A fitted model's guesses for real and hypothetical materials:

amorphous Al73As27 oxide by an ML model of a learned potential → mass density 3.3 g/cc
aluminum tantalum nitride AlTa₃N₄ (Pm3̄m), (210) slab by ML-DFT-r2SCAN → surface energy γ 1.0 J/m²